Surrogate-model predictions

With surrogate r2SCAN, we obtain for migration of interstitial sulfur in HfO2 in Pca21 (polar orthorhombic, charge 0) a diffusion barrier of 0.93 eV.

With ML-estimated HSE06, we obtain for F on O's site next to Li on Al's site in α-Al2O3 in R-3c (remark: shallow levels aren't counted) a +1/0 charge-state transition energy above the VBM of 0.88 eV.

Calculations on the nearest-neighbour pair of Ge substituting for Si and one Be atom in place of a host Si atom in zinc-blende SiC with estimated HSE06 yield a binding energy of the 0 complex of -0.04 eV.

Calculations on Ti on the C sublattice in the first coordination shell of the N-on-C substitution in diamond (C) with ML-predicted HSE06 yield a binding energy (positive if they attract) (N_C(-1) + Ti_C(0) → N_C–Ti_C(-1)) of 2.67 eV.

Calculations on Pd on Si's site next to Pt on Si's site in diamond cubic Si in Fd-3m with estimated HSE06 (remark: shallow levels aren't counted) yield a transition level for +2/+1 relative to the VBM of 0.06 eV.

With ML-HSE06, we obtain for a single Lu atom replacing Ga with B on the Ga sublattice as its nearest neighbour in wurtzite GaN in P63mc (remark: shallow levels aren't counted) a position of the +1/0 level above the VBM of 0.31 eV.

With surrogate HSE06, we obtain for Sr at a site normally held by Zr next to one Li atom in place of a host Zr atom in monoclinic ZrO2 (remark: shallow levels aren't counted) a transition level for -1/-3 relative to the VBM of 1.66 eV.

Calculations on the first-neighbour pair formed by Be on the Ga sublattice and the Hf-on-Ga substitution in zinc-blende GaAs with estimated HSE06 yield a binding energy of the pair in charge state 0 of 0.32 eV.

With ML-predicted HSE06, we obtain for the Cl_O substitutional defect as a nearest neighbour of substitutional Cu on the Ga site in β-Ga2O3 a complex binding energy for total charge 0 of 1.2 eV.

With ML-HSE06, we obtain for Ga substituting for La directly beside a single W atom replacing La in hexagonal La2O3 in P-3m1 an energy gain upon Ga_La(0) + W_La(+1) → Ga_La–W_La(+1) of 0.38 eV.

Calculations on Ag on Ge's site next to vanadium (V, which isn't a vacancy) on Si's site in zinc-blende SiGe in F-43m (an ordered alloy) with surrogate hybrid DFT (HSE06) (remark: shallow levels aren't counted) yield a (0/-) acceptor level above the valence band of 0.46 eV.